A fitted model's guesses (not calculations):

Compound	Symmetry	Case	Method	Remark	Result
BiOSe	C2	-	ML-r²SCAN+rVV10	-	predicted band gap 0.66 eV
KAlP4O12	P-4m2	-	ML-r2SCAN	-	hole mass 5.0 m_e
Cs2MgF4	I4/mmm	(100) surface, from the bulk band edges	ML-r2SCAN	-	ionization potential 6.77 eV
Si/AlAs0.75Sb0.25 on Zn0.375Cd0.25Mg0.375Se(001)	-	-	ML-HSE06+SOC	this method failed a lab check	electron barrier from the first layer into the second 0.75 eV